Estimates for ideal, clean interfaces

According to ML-predicted r2SCAN+rVV10, Er (10-10) (P63/mmc) on top of IrO2 (101) (P42/mnm) has a work of separation per unit area of 5.9 J/m². At the ML-predicted r2SCAN+rVV10 level, HgIn (10-14) (R-3m) on top of NbC (100) (Fm-3m) shows a work of separation per unit area of 1.12 J/m². According to ML-predicted r2SCAN+rVV10, I222 Ag2BaSnS4(001) on P2/c InTaO4(010) has a work of separation per unit area of 0.7 J/m². According to ML-predicted r2SCAN+rVV10, YCu5 (10-10) (P6/mmm) on top of MoTe2 (001) (P21/m) has a work of separation per unit area of 1.48 J/m². According to ML-predicted r2SCAN+rVV10, PtCoO2 (11-20) (R-3m) on top of Nb3Se4 (11-20) (P63/m) has a work of separation per unit area of 1.26 J/m². At the ML-predicted r2SCAN+rVV10 level, Th (100) (Fm-3m) on top of Sm (0001) (P63/mmc) shows a work of separation per unit area of 2.11 J/m². According to ML-predicted r2SCAN+rVV10, NbAs2 (10-1) (C2/m) on top of TaN (100) (Fm-3m) has a work of separation per unit area of 1.71 J/m². According to ML-predicted r2SCAN+rVV10, Pm-3m CuAu3(111) on Fd-3m Ge(100) (remark: this method failed a lab check: work of separation) has a work of separation per unit area of 1.83 J/m².